Ge2 Si1 Sn1 (I-42d, no. 122)
functional: ML-r2SCAN
max. thickness-shear k²: 0 %

Ga1 Pd2 Sb1 Zr2 (I-42d, no. 122)
functional: ML-r2SCAN
max. thickness-shear k²: 0 %

Se1 Te2 Zn3 (Cc, no. 9)
functional: ML-r2SCAN+rVV10 and r2SCAN
max. thickness-shear k²: 0 %

Ga1 N2 Sc1 (Pmc21, no. 26)
functional: ML-r2SCAN
max. thickness-shear k²: 38 %

Fe1 Ga1 In1 Se4 (I-4, no. 82)
functional: ML-r2SCAN+rVV10 and r2SCAN
max. thickness-shear k²: 1 %

Ca1 N2 Sn1 (I-42d, no. 122)
functional: ML-r2SCAN
max. thickness-shear k²: 38 %

W4I2O15 (P1)
functional: ML-r2SCAN+rVV10 and r2SCAN
max. thickness-shear k²: 13 %

Cd2 O7 S1 Te1 (P21, no. 4)
functional: ML-r2SCAN
max. thickness-shear k²: 9 %

MgHgGe2As4 (I-4)
functional: ML-r2SCAN
max. thickness-shear k²: 0 %

Hg1 Te2 Zn1 (P-4m2, no. 115)
functional: ML-r2SCAN+rVV10 and r2SCAN
max. thickness-shear k²: 0 %

Bi1 Ga1 Pt2 Zr2 (I-42d, no. 122)
functional: ML-r2SCAN
max. thickness-shear k²: 0 %

B1 Cu2 Ga1 S4 (I-4, no. 82)
functional: ML-r2SCAN
max. thickness-shear k²: 0 %

Na2SiTe3 (Cmc21)
functional: ML-r2SCAN+rVV10 and r2SCAN
max. thickness-shear k²: 2 %

Mo1 N2 (P-6m2, no. 187)
functional: ML-r2SCAN
max. thickness-shear k²: 3 %

Mg2ZnP2 (P2)
functional: ML-r2SCAN
max. thickness-shear k²: 7 %

KGe2(CoO3)Br2 (R32)
functional: ML-r2SCAN
max. thickness-shear k²: 1 %

As6 Ge5 Sb2 Si5 (Pc, no. 7)
functional: ML-r2SCAN
max. thickness-shear k²: 1 %

As12 Ba7 Ca1 P4 Si7 Sn1 (C2, no. 5)
functional: ML-r2SCAN+rVV10 and r2SCAN
max. thickness-shear k²: 1 %

Au1 F4 Na5 (Cm, no. 8)
functional: ML-r2SCAN
max. thickness-shear k²: 2 %

Al1 Sb1 Se1 Zn1 (R3m, no. 160)
functional: ML-r2SCAN+rVV10 and r2SCAN
max. thickness-shear k²: 0 %

FrHg3Be3(BO3)3F4 (R3m)
functional: ML-r2SCAN
max. thickness-shear k²: 2 %

In2 Mg1 O6 V1 (P1, no. 1)
functional: ML-r2SCAN+U and HSE06
max. thickness-shear k²: 10 %

I1 Na1 O3 (R3c, no. 161)
functional: ML-r2SCAN
max. thickness-shear k²: 28 %

Ba3 F3 O4 P1 (P1, no. 1)
functional: ML-r2SCAN
max. thickness-shear k²: 4 %